Crystal & Symmetry & Functional & Birefringence at long wavelengths \\
\hline
C2H10BGa & P212121 & ML-r2SCAN+rVV10 shifted to the HSE06 gap & 0.024 \\
SnScVO6 & P-31c & ML-r2SCAN+U shifted to the HSE06 gap & 0.11 \\
Br1 Lu1 Se1 & Pmmn & ML-r2SCAN shifted to the HSE06 gap + spin-orbit coupling & 0.17 \\
O2 Sb1 Se1 Y1 & P21/m & ML-r2SCAN shifted to the HSE06 gap + spin-orbit coupling & 0.21 \\
C6H4N2O2S & P21/c & ML-r2SCAN+rVV10 shifted to the HSE06 gap & 0.5 \\
Au1 F9 P1 Sn1 & P-1 & ML-r2SCAN+rVV10 shifted to the HSE06 gap & 0.15 \\
Ag1 Ba1 S2 Sc1 Te1 & Cmcm & ML-r2SCAN shifted to the HSE06 gap & 0.15 \\
potassium zirconium selenide K2ZrSe3 & Cmcm & ML-r2SCAN+rVV10 shifted to the HSE06 gap & 0.26 \\
Bi4 Mn1 O12 Ti1 Zn2 & P4mm & ML-r2SCAN+U shifted to the HSE06 gap & 0.08 \\
Li4 N6 Si2 Sr3 & C2/m & ML-r2SCAN shifted to the HSE06 gap & 0.07 \\
sodium ytterbium bromide Na3YbBr6 & R3 & ML-r2SCAN+rVV10 shifted to the HSE06 gap & 0.015 \\
thallium copper oxide Tl3Cu5O4 & P21/c & ML-r2SCAN shifted to the HSE06 gap & 0.09 \\
barium chromium niobium oxide Ba2CrNbO6 & P63/mmc & ML-r2SCAN+U shifted to the HSE06 gap & 0.04 \\
bismuth gallium telluride Bi3GaTe6 & Cmc21 & ML-r2SCAN shifted to the HSE06 gap + spin-orbit coupling & 0.7 \\
francium cesium bismuth oxide Fr4Cs2Bi4O9 & P-31m & ML-r2SCAN shifted to the HSE06 gap & 0.05 \\
zinc uranium oxide ZnUO4 & Pca21 & ML-r2SCAN+U shifted to the HSE06 gap & 0.09 \\
Ca2 Li1 N1 S1 & P4/mmm & ML-r2SCAN shifted to the HSE06 gap & 0.09 \\
SrYAgTe3 & P-1 & ML-r2SCAN+rVV10 shifted to the HSE06 gap & 0.07 \\
rubidium thallium chloride Rb2TlCl5 & I4mm & ML-r2SCAN+rVV10 shifted to the HSE06 gap & 0.05 \\
Co1 Cr3 O24 P6 Te2 & P1 & ML-r2SCAN+U shifted to the HSE06 gap & 0.10 \\
zinc vanadium oxide ZnV7O16 & P-4 & ML-r2SCAN+U shifted to the HSE06 gap & 0.11 \\
ordered Cs0.5Rb0.5Br & R-3m & ML-r2SCAN+rVV10 shifted to the HSE06 gap & 0.0023 \\
Al1 Ca3 Nb1 O10 Sr1 & P21/c & ML-r2SCAN shifted to the HSE06 gap & 0.06 \\
Mo1 O7 Pa1 Sb2 & P21/c & ML-r2SCAN+U shifted to the HSE06 gap & 0.13 \\
Cl2 H1 Na1 & I4/mcm & ML-r2SCAN+rVV10 shifted to the HSE06 gap & 0.13 \\
As1 Be1 P1 Si1 & Cc & ML-r2SCAN shifted to the HSE06 gap & 0.024 \\
Cs6 P2 S5 Se15 Th6 & C2/m & ML-r2SCAN+rVV10 shifted to the HSE06 gap & 0.10 \\
TlSr2BiS5 & Cmc21 & ML-r2SCAN+rVV10 shifted to the HSE06 gap & 0.14 \\
LaGaOSe2 & Pca21 & ML-r2SCAN+rVV10 shifted to the HSE06 gap & 0.11 \\
FrTa2Sb2TeO11 & P21/c & ML-r2SCAN shifted to the HSE06 gap & 0.11 \\
Na3Fe4O8 & P-1 & ML-r2SCAN+U shifted to the HSE06 gap & 0.4 \\
strontium bismuth fluoride Sr4Bi3F17 & R-3 & ML-r2SCAN+rVV10 shifted to the HSE06 gap & 0.011 \\